Surrogate-model predictions for possibly hypothetical materials (not simulated directly):

crystal, space group, case, theory, remark, (0/-1) thermodynamic transition level above the valence band edge [eV]
RaPb3O4, P-62c, Ra on Pb's site, ML-r²SCAN with HSE06 band edges, further charges may be stable, 2.92
Y2Be2SiO7, C2/c, V(Y), ML-r²SCAN with HSE06 band edges, further charges may be stable, 1.53
BaMg2Bi2, P-3m1, Mn(Mg), ML-hybrid DFT (HSE06), further charges may be stable, 1.01
K2TaSbO6, P23, V(K), ML-r²SCAN with HSE06 band edges, further charges may be stable, 1.21
C10H10N2S6Zn, C2/c, O(N), ML-r²SCAN+rVV10 with HSE06 band edges, further charges may be stable, 2.55
MnO2, Pbcn, V(Mn), ML-r²SCAN with HSE06 band edges, further charges may be stable, 1.23
MgSnF6, R-3, Al(Sn), ML-DD-RSH-CAM, further charges may be stable, 5.00
Zn3TeS2, Cc, Te(Zn), ML-r²SCAN with HSE06 band edges, further charges may be stable, 1.75
BaNd2FeS5, I4/mcm, V(Fe), ML-r²SCAN+rVV10 with HSE06 band edges, further charges may be stable; 4f levels left out, 0.53
InY7O12, C2/c, V(O), ML-hybrid DFT (HSE06), further charges may be stable, 4.79
Mg3TeSe2, Cc, Ba on Se's site, ML-hybrid DFT (HSE06), further charges may be stable, 2.95
Cu2MgSiSe3S, Cm, V(Cu), ML-hybrid DFT (HSE06), further charges may be stable, 0.11
MgGeN2, P-6, Al on Ge's site, ML-r²SCAN with HSE06 band edges, further charges may be stable, 0.90
Rb2AgNbS4, Fddd, P(S), ML-r²SCAN+rVV10 with HSE06 band edges, further charges may be stable, 1.48
BiSb3Te6, Cm, V(Sb), ML-r²SCAN+rVV10 with HSE06 band edges, further charges may be stable, 0.00
Na3Li3Gd2Se3S3, P21, Li(Gd), ML-r²SCAN with HSE06 band edges, further charges may be stable, 0.63
SrWON2, P1, Li(Sr), ML-r²SCAN with HSE06 band edges, further charges may be stable, 0.06
Mg4Zn3TeSe12, Fd-3m, V(Mg), ML-r²SCAN+rVV10 with HSE06 band edges, further charges may be stable, 0.41
YbGaAlSe2S2, Cc, V(Al), ML-DD-RSH-CAM, further charges may be stable, 1.52
C13H11BrO2, P21, V(O), ML-DD-RSH-CAM, further charges may be stable, 4.67
Cu3NbSe2S2, Cmm2, Mn(Nb), ML-r²SCAN with HSE06 band edges, further charges may be stable, 1.32
Li2GaBS4, I-4, V(Li), ML-r²SCAN with HSE06 band edges, further charges may be stable, 0.83
GaS, P-6m2, F on S's site, ML-DD-RSH-CAM, further charges may be stable, 1.67
MgCdGe2As4, I-4, C(As), ML-DD-RSH-CAM, further charges may be stable, 0.00